Surrogate-model predictions

crystal  theory  remark  W_sep [J m⁻²]
NbGa3(112) on ZrSi2(001)  ML-r2SCAN+rVV10  -  2.5
CoSn2(101) on RuO2(110)  ML-r2SCAN+rVV10  -  1.7
R-3c CaCO3(0001) on Pnma ScAlO3(110)  ML-r2SCAN+rVV10  -  1.7
Rh(111)/OsB2(210) interface  ML-r2SCAN+rVV10  this method has passed no lab check, and failed one on pairs that react  4.1